compound	theory	remark	ideal work of separation [J m-2]
cubic scandium oxide (100)/tetragonal AlInAs$_{2}$(001) [zincblende (100)]	ML-r2SCAN+rVV10	this method failed a lab check	1.24
orthorhombic Ti$_{9}$Se$_{2}$(010)/titanium dioxide (101) (I4$_{1}$/amd)	ML-r2SCAN+rVV10	this method failed a lab check	1.96
cubic sodium sulfide (110)/tetragonal PZT 50/50 (110) [perovskite (100)]	ML-r2SCAN+rVV10	this method failed a lab check	1.04
hexagonal tantalum diboride (10$\bar{1}$1)/monoclinic AlGa$_{3}$N$_{4}$(010) [wurtzite (11-20)]	ML-r2SCAN+rVV10	this method failed a lab check	1.84
cubic magnesium silicide (110)/cubic manganese sulfide (100)	ML-r2SCAN+rVV10	this method failed a lab check	0.76
rhombohedral KErS$_{2}$(10$\bar{1}$4)/germanium dioxide (100) (P4$_{1}$2$_{1}$2)	ML-r2SCAN+rVV10	this method failed a lab check	1.38
Pmn21 Cu3PSe4(010) on Fm-3m CaO(100)	ML-r2SCAN+rVV10	this method failed a lab check	0.46
tetragonal titanium hydride (101)/hexagonal Zr$_{5}$Ge$_{3}$(0001)	ML-r2SCAN+rVV10	this method failed a lab check	2.43
rhombohedral KPrS$_{2}$(10$\bar{1}$4)/cubic cesium chloride (100)	ML-r2SCAN+rVV10	this method failed a lab check	0.45
P63/mmc Co(10-10) on P4/mmm FePd(101)	ML-r2SCAN+rVV10	this method failed a lab check	4.05
trigonal hafnium disulfide (0001)/cubic niobium iron antimonide (100)	ML-r2SCAN+rVV10	this method failed a lab check	1.28
R-3c Ni3C(11-23) on Pbca HfO2(010)	ML-r2SCAN+rVV10	this method failed a lab check	2.13
Fm-3m CoSi2(110) on P42/mnm MgF2(100)	ML-r2SCAN+rVV10	this method failed a lab check	0.36
F-43m ZnSe(100) on F-43m CdSe(110)	ML-r2SCAN+rVV10	this method failed a lab check	0.67
rhombohedral silver indium oxide (01$\bar{1}$2)/cubic germanium(100), lattice match 2	ML-r2SCAN+rVV10	this method failed a lab check	1.33
Cmcm LaRh(010) on F-43m SiGe(110), fit 2	ML-r2SCAN+rVV10	this method failed a lab check	2.21